Bi8 Sb12 Te15 in Pmm2, neutral V<sub>Sb</sub>, Sb-rich / ML-DFT (r2SCAN) / energy of formation: 0.16 eV
WZrAl in P63/mmc, neutral Al vacancy, Al-rich / ML-DFT (r2SCAN) / energy of formation: 3.01 eV